Surrogate-model predictions

When diffusion of interstitial aluminum in Si (net charge 0) is calculated with ML-estimated DFT (r2SCAN), the migration barrier is 1.34 eV.

When a pair made of a boron vacancy and a gallium atom occupying a boron lattice site in cubic BAs is calculated with surrogate hybrid DFT (HSE06), the binding energy (positive if they attract) (Ga_B(0) + v_B(-2) → Ga_B–v_B(-2)) is 0.47 eV.

We ran ML-estimated hybrid DFT (HSE06) on a pair made of a zinc atom occupying a tungsten lattice site and a phosphorus atom occupying a selenium lattice site in 2H-WSe2 and found that its binding energy (positive if they attract) (P_Se(0) + Zn_W(0) + h⁺ → P_Se–Zn_W(+1)) is 0.66 eV.

When Zn on Al's site next to interstitial Fe in alpha-Al2O3 (R-3c) is calculated with ML-hybrid DFT (HSE06), the binding energy (positive if they attract) (Zn_Al(-1) + Fe_i(+3) → Zn_Al–Fe_i(+2)) is 1.82 eV.

When Au migration by the vacancy mechanism in Nb (Im-3m) (bcc, on Nb's site, paired with a vacancy of Nb) is calculated with estimated DFT (r2SCAN), the migration barrier is 1.25 eV.

We ran surrogate hybrid DFT (HSE06) on a pair made of an indium vacancy and a gallium atom occupying an indium lattice site in bixbyite In2O3 and found that its binding energy (positive if they attract) (Ga_In(0) + v_In(0) → Ga_In–v_In(0)) is 0.35 eV.

We ran surrogate hybrid DFT (HSE06) on Cd on Ga's site next to interstitial Co in wurtzite GaN (P63mc) and found that its binding energy (positive if they attract) (Fermi level at the conduction band's bottom) is 0.75 eV.

When a pair made of interstitial iron and an oxygen atom occupying a carbon lattice site in beta-SiC is calculated with ML-hybrid DFT (HSE06), the binding energy (positive if they attract) (O_C(0) + Fe_i(0) → O_C–Fe_i(0)) is 1.43 eV.